compound; symmetry; theory; interband part of Im ε(ω) at a photon energy of 5 eV
Sr2Ir3RhY4; P-4m2; ML-DFT (r2SCAN); 6.57
Ti3PdNi2Cu; Fd-3m, No. 227; ML-DFT (r2SCAN); 8.5
Ba6Sr8DyMg7; Pmn2_1, No. 31; ML-DFT (r2SCAN); 1.96
Ho2RuPd2; I4/mmm, No. 139; ML-DFT (r2SCAN); 9.0
V36Fe3B19W6; Amm2; ML-DFT (r2SCAN); 11.8
La2Rh2Al3; C2/m, No. 12; ML-DFT (r2SCAN); 7.37
ScZn2Ga; P6_3/mmc, No. 194; ML-DFT (r2SCAN); 9.5
K2AgInSb2; Ibam, No. 72; ML-r²SCAN+rVV10; 6.11
Sr5Y6Zn3Sn8Rh; Pmmm, No. 47; ML-DFT (r2SCAN); 7.25
LaPd6B4; P-6m2; ML-DFT (r2SCAN); 8.29
Mn6Cu9Te5Se12O8; Amm2, No. 38; ML-DFT (r2SCAN); 5.19
CaCo2Rh5; Immm, No. 71; ML-DFT (r2SCAN); 5.39
Mg8Zn5Co2NiRu; P3m1, No. 156; ML-DFT (r2SCAN); 4.68
La2Au2InGa3; P-42m, No. 111; ML-DFT (r2SCAN); 7.66
SrZnGa2Sn; Imm2, No. 44; ML-DFT (r2SCAN); 5.19
DyLiPb; P6_3mc, No. 186; ML-DFT (r2SCAN); 8.8
ScPdCuAl; F-43m, No. 216; ML-DFT (r2SCAN); 11.0
La3Ni2IrIn3; P-62m, No. 189; ML-DFT (r2SCAN); 7.33
Gd6HfZr15Sn2; P1, No. 1; ML-DFT (r2SCAN); 7.36
SrLaSi3; Cmcm, No. 63; ML-DFT (r2SCAN); 7.91
Sr2Sc2Al; Fdd2, No. 43; ML-DFT (r2SCAN); 3.69
Fe6ZnGa2; P-62m, No. 189; ML-DFT (r2SCAN); 7.10
Ni2MgAlB; P4/mmm, No. 123; ML-DFT (r2SCAN); 8.18
HfCu4Ag; F-43m, No. 216; ML-DFT (r2SCAN); 7.51
TmIrZn11; C2/m, No. 12; ML-DFT (r2SCAN); 7.13
AlSi4Mo5IrAu2; I4mm; ML-DFT (r2SCAN); 12.4
Pd2PtNb2; Cmmm, No. 65; ML-DFT (r2SCAN); 10.9
CaRu2SiZn; I4mm, No. 107; ML-DFT (r2SCAN); 6.28
La4Ag; I-42d, No. 122; ML-DFT (r2SCAN); 3.61
Sc2PdIr2; C2/m, No. 12; ML-DFT (r2SCAN); 11.3
LaRu2Si; Cmcm, No. 63; ML-DFT (r2SCAN); 8.37
Zr24Ge36O5; C2/m; ML-DFT (r2SCAN); 12.9